Within ML-r²SCAN, from the Fermi surface, HfTa4WN6 in P3 is found to have an average plasma frequency ωp of 2.33 eV.
Within ML-DFT-r2SCAN, NbCu5P in P4/mmm, #123 is found to have a Drude plasma frequency of 4.12 eV.
Ir2Ge3 in P63/mmc, #194 was studied in ML-DFT-r2SCAN, where its Drude plasma frequency equals 5.47 eV.
V4Fe3PPd4 in P-62m, #189 was studied in ML-DFT-r2SCAN, where its Drude plasma frequency equals 2.14 eV.
Within ML-DFT-r2SCAN, Mn2Pd3Au4 in C2/m, #12 is found to have a Drude plasma frequency of 4.49 eV.
Within ML-DFT-r2SCAN, YMg3Pt2 in P6/mmm is found to have a Drude plasma frequency of 4.75 eV.
Within ML-DFT-r2SCAN, Zr4W3Re9 in Pm-3m is found to have a Drude plasma frequency of 3.92 eV.
Within ML-DFT-r2SCAN, ordered HgAs1.5P0.5 in Cm, #8 is found to have a Drude plasma frequency of 2.08 eV.
Within ML-DFT-r2SCAN, FePa2ZrO5 in Cmc21, #36 is found to have a Drude plasma frequency of 1.48 eV.
Within ML-DFT-r2SCAN, Rh2PtGe4 in Amm2 is found to have a Drude plasma frequency of 4.18 eV.
NaCaCuSi in Pmmn, #59 was studied in ML-DFT-r2SCAN, where its Drude plasma frequency equals 1.51 eV.
Pd8ScSi2 in Immm, #71 was studied in ML-DFT-r2SCAN, where its Drude plasma frequency equals 4.11 eV.